Surrogate-model predictions

At the ML-r2SCAN+rVV10 level, a film of FeAl6(111) [Cmcm] on Cu(111) [Fm-3m] shows a work of separation of 2.9 J/m².
According to ML-r2SCAN+rVV10, a film of FeRh(100) [Pm-3m] on CaCd2Sb2(10-11) [P-3m1] (remark: this method failed a lab check: work of separation) has a work of separation of 1.8 J/m².
At the ML-r2SCAN+rVV10 level, a film of TaS3(10-1) [P21/m] on Y4C5(010) [Pbam] shows a work of separation of 2 J/m².
According to ML-r2SCAN+rVV10, a film of TmNiSb(110) [F-43m] on LaYO3(001) [Pnma] has a work of separation of 2 J/m².
According to ML-r2SCAN+rVV10, P21/m ZrTe3(001) on C2/c Li3TaO4(001) (remark: this method failed a lab check: work of separation) has a work of separation of 0.3 J/m².
According to ML-r2SCAN+rVV10, a film of SrMg(110) [Pm-3m] on Mo5Si3(110) [I4/mcm] has a work of separation of 2.2 J/m².
At the ML-r2SCAN+rVV10 level, a film of Sn(110) [I41/amd] on ZrSi2(001) [Cmcm] shows a work of separation of 1.6 J/m².
At the ML-r2SCAN+rVV10 level, a film of NaH(100) [Fm-3m] on Cs2PtC2(11-20) [P-3m1] shows a work of separation of 0.4 J/m².
At the ML-r2SCAN+rVV10 level, a film of TiSi2(010) [Fddd] on Co(0001) [P63/mmc] shows a work of separation of 3.9 J/m².
According to ML-r2SCAN+rVV10, a film of Au(100) [Fm-3m] on Zn3P2(001) [P42/nmc] (remark: this method failed a lab check: work of separation) has a work of separation of 1.4 J/m².
According to ML-r2SCAN+rVV10, a film of Bi2TeO6(010) [Cmce] on Sr3Ti2O7(001) [I4/mmm] has a work of separation of 1.5 J/m².
At the ML-r2SCAN+rVV10 level, a film of Na3P(10-10) [P63/mmc] on CaPtF6(01-12) [R-3] shows a work of separation of 1.2 J/m².